{"formula": "Ti₂Nb₄Cd₄Al₂C₃", "sg": "P-3m1, trigonal", "xc": "ML-HSE", "predicted energy gap [eV]": 0.0}
{"formula": "Ni(001) on ZnO(11−20) (wurtzite structure)", "xc": "ML-r2SCAN+rVV10", "remark": "this method failed a lab check", "W_sep [J m-2]": 2.0}